Output of a DFT surrogate for real and hypothetical materials:

When orthorhombic Zr₂RuCu₅ (space group Pbam) is calculated with ML-r²SCAN, the lowest plasmon is 13.9 eV.
When Sc4Pd3In (space group R-3m) is calculated with ML-r²SCAN, the lowest plasmon is 12.0 eV.
When tetragonal DyOs₂Cr₂ (space group I4/mmm) is calculated with ML-r²SCAN, the lowest plasmon is 13.5 eV.
When hexagonal Sr₃Zn (space group P6₃/mmc) is calculated with ML-r²SCAN, the lowest plasmon is 7.1 eV.
When monoclinic Ba₃Hf₆Ni₂Au (space group Cm) is calculated with ML-r²SCAN, the lowest plasmon is 11.0 eV.
We ran ML-r²SCAN on orthorhombic CaIn₃Fe₁₀Cu₂Rh₈ (space group Pccm) and found that its lowest plasmon is 12.9 eV.
When tetragonal Sc₂Ir₂Ga₃ (space group P4₂/mnm) is calculated with ML-r²SCAN, the lowest plasmon is 16.2 eV.
When rhombohedral AlGaBi₁₆Te₆S₆ (space group R3̄m) is calculated with ML-r²SCAN, the lowest plasmon is 15.4 eV.
We ran ML-r²SCAN on tetragonal SrCa₄Au₅ (space group P4/mmm) and found that its lowest plasmon is 10.4 eV.
When orthorhombic MgZn₂Ga₇ (space group Cmmm) is calculated with ML-r²SCAN, the lowest plasmon is 13.4 eV.
When hexagonal Y₆NiGa₂ (space group P6̄2m) is calculated with ML-r²SCAN, the lowest plasmon is 12.9 eV.
We ran ML-r²SCAN on tetragonal Si₂CoRh (space group P4/mmm) and found that its lowest plasmon is 22.2 eV.
When Zn3Ga2Te2AuS (space group P4/mmm) is calculated with ML-r²SCAN, the lowest plasmon is 14.3 eV.
We ran ML-r²SCAN on tetragonal Mo₇ZnP₂ (space group I4/mmm) and found that its lowest plasmon is 21.9 eV.
When monoclinic Sr₂Ga₂Si₂BPd₉Pt (space group Pm) is calculated with ML-r²SCAN, the lowest plasmon is 13.0 eV.
When monoclinic Cd₂NiTe₃ (space group P2₁/m) is calculated with ML-r2SCAN+rVV10, the lowest plasmon is 13.9 eV.